Formula, Space group, Method, Unscreened Drude plasma frequency ħω_p [eV]
Zr3NiRhAuAl3, "P-6, #174", ML-r2SCAN, 2.8